| Compound | Space group | Case | Theory | VBM depth below vacuum [eV] |
|---|---|---|---|---|
| Sc3BiSe6 | P21/m, No. 11 | (10-1) face, from the bulk band edges | ML-r2SCAN | 5.48 |
| Ca2Si2As3P | C2 | (10-1) surface, from the bulk band edges | ML-HSE06 | 4.69 |